ML estimates.

ML-r²SCAN and r²SCAN+rVV10 run on AsBa2SbZn (space group P21/m, No. 11) finished: electronic dielectric constant = 9.5